Surrogate-model predictions

{"compound": "R32 Ni3S2(21-31) on P63/mmc Re(0001)", "method": "surrogate r2SCAN+rVV10", "work of separation (WoS) [J/m^2]": 2.65}
{"compound": "rhombohedral CuAlO2 (01-12)/tetragonal Ba2ZrO4 (001)", "method": "surrogate r2SCAN+rVV10", "work of separation (WoS) [J/m^2]": 0.98}
{"compound": "CsCl-type TiTc (100)/CrB-type TaB (111)", "method": "surrogate r2SCAN+rVV10", "work of separation (WoS) [J/m^2]": 5.6}
{"compound": "hexagonal Nb3Se4 (10-10)/fcc Cu (100)", "method": "surrogate r2SCAN+rVV10", "work of separation (WoS) [J/m^2]": 1.61}
{"compound": "antifluorite Rh2P (110)/cubic ZrRh3 (111)", "method": "surrogate r2SCAN+rVV10", "work of separation (WoS) [J/m^2]": 3.78}
{"compound": "low-temperature CrI3 (0001)/cubic SrF2 (111)", "method": "surrogate r2SCAN+rVV10", "work of separation (WoS) [J/m^2]": 0.21}
{"compound": "orthorhombic V3B4 (001)/hexagonal Co (0001)", "method": "surrogate r2SCAN+rVV10", "work of separation (WoS) [J/m^2]": 4.9}
{"compound": "rutile-type IrO2 (110)/tetragonal InGaSb2 (001) [zincblende (100)]", "method": "surrogate r2SCAN+rVV10", "remark": "this method failed a lab check: work of separation", "work of separation (WoS) [J/m^2]": 1.77}
{"compound": "cubic Mg2Si (111)/rhombohedral ZnTiO3 (0001)", "method": "surrogate r2SCAN+rVV10", "work of separation (WoS) [J/m^2]": 1.59}
{"compound": "orthorhombic CaTi2O4 (010)/cuprite Cu2O (111)", "method": "surrogate r2SCAN+rVV10", "remark": "this method failed a lab check: work of separation", "work of separation (WoS) [J/m^2]": 2.46}
{"compound": "Pd (001) coating on MgF2 (100)", "method": "surrogate r2SCAN+rVV10", "remark": "this method failed a lab check: a work of adhesion's change between two substrates", "interfacial cleavage energy [J/m^2]": 0.45}
{"compound": "tetragonal NbTe4 (100)/Fe2P-type Pd2Si (10-10)", "method": "surrogate r2SCAN+rVV10", "work of separation (WoS) [J/m^2]": 1.34}